Calculated results with some random noise added

When the nitrogen–vacancy complex (N_O–V_O) in low quartz (silicon dioxide) is calculated with approximate HSE06 (remark: N_O–v_O(0) has rearranged away from the named sites), the binding energy (positive if they attract) (N_O(0) + v_O(0) → N_O–v_O(0)) is 2.3 eV.
We ran approximate r2SCAN on migration of the Sn_Si–V_Si pair in elemental silicon (neutral) (remark: In r2SCAN, at the lowest form, the triplet lies only +0.04 eV from the closed shell before it relaxes, and it has a path only in the smaller cell) and found that its migration barrier (in all three dimensions) is 1.62 eV.
When the tantalum–oxygen complex (Ta_Hf–O_i) in ordered Hf0.5Zr0.5O2 (space group Pc) (an ordered alloy) is calculated with approximate HSE06 (remark: the host may rearrange around Ta_Hf–O_i(0)), the binding energy (positive if they attract) (between neutral defects) is 2.13 eV.
When C on N's site in wurtzite GaN (space group P63mc) is calculated with approximate HSE06 (remark: the host may rearrange around C_N(+3)), the transition level above valence band (+3/+1) is 0.29 eV.
When Al migration by the interstitial mechanism in HfO2 (space group Pca21) (polar orthorhombic, charge +3) is calculated with approximate HSE06 (remark: 1 of the search's elastic bands or relaxations gave no result, which could hide a lower path), the migration barrier (along [0 0 1]) is 2.32 eV.
We ran approximate r2SCAN on migration of the Al_Si–V_Si pair in 3C-carborundum (-1 charge state) (remark: The program warned of excitonic_instability at the lowest form or on the highest hop, so an electronic state may not be the lowest; At the highest saddle the closed shell isn't the lowest electronic state; If the spin changes on the way, to 2 unpaired electrons, the barrier in r2SCAN could be as low as 4.79 eV; If the spin changes on the way, to 2 unpaired electrons, the barrier in HSE06 could be as low as 5.42 eV) and found that its migration barrier (in all three dimensions) is 5.24 eV.
When the fluorine–vacancy complex (F_O–V_Ge) in tetragonal germanium oxide is calculated with approximate HSE06 (remark: the host may rearrange around F_O–v_Ge(0); F_O–v_Ge can rearrange into a lower defect; v_Ge(0) can rearrange into a lower defect; the host may rearrange around v_Ge(0); v_Ge can rearrange into a lower defect), the binding energy (positive if they attract) (between neutral defects) is 3.55 eV.
When the magnesium–hydrogen complex (Mg_Ti–H_i) in anatase titania is calculated with approximate HSE06 (remark: the host may rearrange around Mg_Ti–H_i(+2); the host may rearrange around Mg_Ti(+1)), the binding energy (positive if they attract) (Mg_Ti(+1) + H_i(+1) → Mg_Ti–H_i(+2)) is -0.21 eV.
We ran approximate HSE06 on the boron–hydrogen complex (B_N–H_i) in h-boron nitride (remark: B_N–H_i(-3) may not be converged; at or just beyond a band edge in HSE06) and found that its transition level below conduction band (-1/-3) is -0.18 eV.
When an oxygen divacancy (V_O–V_O) in cubic scandium(III) oxide is calculated with approximate HSE06, the binding energy (positive if they attract) (Fermi level at the host's own trapped hole's level) is -0.68 eV.
We ran approximate HSE06 on the lanthanum–vacancy complex (La_Zr–V_O) in monoclinic zirconium oxide (space group P21/c) and found that its binding energy (positive if they attract) (La_Zr(-1) + v_O(+2) → La_Zr–v_O(+1)) is 0.6 eV.
We ran approximate HSE06 on the strontium–vacancy complex (Sr_La–V_La) in rhombohedral lanthanum aluminum oxide (space group R-3c) and found that its binding energy (positive if they attract) (Fermi level at mid-gap) is -0.42 eV.
When Si on La's site next to Zr on La's site in hexagonal La2O3 (space group P-3m1) is calculated with approximate HSE06 (remark: the host may rearrange around Si_La–Zr_La(0)), the binding energy (positive if they attract) (Si_La(-1) + Zr_La(+1) → Si_La–Zr_La(0)) is 0.55 eV.
We ran approximate HSE06 on the calcium–gallium complex (Ca_Al–Ga_Al) in aluminium nitride and found that its transition level above valence band (0/-1) is 1.01 eV.
We ran approximate HSE06 on the nitrogen–zinc complex (N_O–Zn_Ga) in monoclinic gallia (remark: N_O–Zn_Ga(+6) is lower with its parts further apart; N_O–Zn_Ga(+6) may not be converged) and found that its binding energy (positive if they attract) (Fermi level at the host's own trapped hole's level) is 1.04 eV.